ML-r2SCAN+rVV10 predicts that glassy GeAsTe (atomic ratio Ge:As:Te = 40:39:21) (remark: a learned potential made the glass) has a density (d) of 5.2 g/cc.